| formula | space group | theory | ordinary refractive index at 589 nm |
|---|---|---|---|
| tetragonal Hg₂GeO₄ | I4̄2m | ML-r²SCAN+rVV10 shifted to the HSE06 gap | 2.25 |
| Sb2Se2S | R3m | ML-r²SCAN shifted to the HSE06 gap with spin–orbit coupling | 5.25 |
| LaSi2NbO8 | I-4m2 | ML-r²SCAN shifted to the HSE06 gap | 1.99 |
| tetragonal SnSrBa₃O₆ | I4 | ML-r²SCAN shifted to the HSE06 gap | 1.96 |
| tetragonal KRb₂SbS₄ | I4̄2m | ML-r²SCAN+rVV10 shifted to the HSE06 gap | 2.06 |
| Mg5Pb3O11 | R3 | ML-r²SCAN shifted to the HSE06 gap | 2.21 |
| SO3 | R3c | ML-r²SCAN shifted to the HSE06 gap | 1.58 |
| rhombohedral UIn₂NaBr₆ | R3 | ML-r²SCAN+U shifted to the HSE06 gap | 2.05 |
| tetragonal Pb₃Ag₃AlHf₃F₂₄ | I4/mmm | ML-r²SCAN shifted to the HSE06 gap | 1.61 |
| tetragonal MoVCoO₆ | P4₂nm | ML-r²SCAN+U shifted to the HSE06 gap | 3.35 |
| tetragonal PbTcLiKBr₁₀ | P4₂mc | ML-r²SCAN+rVV10 shifted to the HSE06 gap | 2.56 |
| hexagonal In₁₂BaO₁₉ | P6₃mc | ML-r²SCAN shifted to the HSE06 gap | 2.06 |
| rhombohedral Hf₄SnV₆O₂₄ | R3̄ | ML-r²SCAN shifted to the HSE06 gap | 2.15 |
| Sc3TeBr7 | P3m1 | ML-r²SCAN shifted to the HSE06 gap with spin–orbit coupling | 2.38 |
| CsBiSe2 | R-3m | ML-r²SCAN+rVV10 shifted to the HSE06 gap | 3.67 |
| rhombohedral ArSe₂ | R3̄ | ML-r²SCAN+rVV10 shifted to the HSE06 gap | 3.11 |